Approximate values from a learned model for possibly hypothetical materials (not first-principles results)

crystal; method; valence offset (film less substrate) [eV]
half-Heusler ZrCoBi(110) on top of cubic CrN(100); ML-r2SCAN+rVV10 with HSE06 band edges; 0.41